Estimated by a model fitted to DFT

tetragonal BaTiO3(110) grown on tetragonal CdSnP2(110) by ML-r²SCAN+rVV10 → interface separation energy 1.1 J/m^2
Pt(111) on LaInO3(010) (orthorhombic perovskite structure) by ML-r²SCAN+rVV10 (remark: this method failed a lab check: a work of adhesion's change between two substrates) → work of interfacial separation per unit area 1.99 J/m^2
cubic LaH2(110) grown on tetragonal Ta4N5(001) by ML-r²SCAN+rVV10 → interface separation energy 1.75 J/m^2
P63/mmc Ti3SiC2(0001) on P63/mmc CaIn2P2(0001) by ML-r²SCAN+rVV10 (remark: this method failed a lab check: work of separation) → interface separation energy 2.87 J/m^2
hexagonal YSi2(10-11) grown on orthorhombic Ge2ON2(100) by ML-r²SCAN+rVV10 (remark: this method failed a lab check: work of separation) → interface separation energy 2.54 J/m^2
Sr(111) on MoO2(010) (tugarinovite structure) by ML-r²SCAN+rVV10 (remark: this method has passed no lab check, and failed one on pairs that react) → work of interfacial separation per unit area 2.48 J/m^2
monoclinic Nb2Se(001) grown on hexagonal SrAgP(10-12) by ML-r²SCAN+rVV10 (remark: this method failed a lab check: work of separation) → interface separation energy 1.01 J/m^2
film of Pb(001) on MnP-structured PdSi(011) by ML-r²SCAN+rVV10 (remark: this method has passed no lab check, and failed one on pairs that react) → work of interfacial separation per unit area 1.35 J/m^2
Cmcm HfSi2(010) on Pm-3m TlCl(110) by ML-r²SCAN+rVV10 (remark: this method failed a lab check: work of separation) → interface separation energy 1.25 J/m^2
Fm-3m Al(100) on C2/m AlWO4(20-1) by ML-r²SCAN+rVV10 (remark: this method failed a lab check: work of separation) → interface separation energy 1.46 J/m^2
cubic Laves phase MgCu2(111) grown on hexagonal WN(0001) by ML-r²SCAN+rVV10 → interface separation energy 4.84 J/m^2
hexagonal WN(10-10) grown on hexagonal Hf2S(0001) by ML-r²SCAN+rVV10 → interface separation energy 4.33 J/m^2
MoSi2-type OsAl2(001) grown on tetragonal AcOCl(001) by ML-r²SCAN+rVV10 → interface separation energy 0.58 J/m^2
R32 Ni3Se2(01-12) on P42/mnm RuIn3(101) by ML-r²SCAN+rVV10 (remark: this method failed a lab check: work of separation) → interface separation energy 1.77 J/m^2
Pnma Cr3C2(001) on Cmcm Ta3N5(001) by ML-r²SCAN+rVV10 (remark: this method failed a lab check: work of separation) → interface separation energy 3.36 J/m^2
P63/mmc K3As(0001) on Pmc21 ScAlN2(100) [wurtzite (11-20)] by ML-r²SCAN+rVV10 → interface separation energy 0.8 J/m^2